Machine-learning estimates, not calculations

polar orthorhombic HfO2, Al on Hf's site next to Lu on Hf's site by ML-HSE06 (remark: shallow levels aren't counted) → transition level above valence band (+1/0) 0.5 eV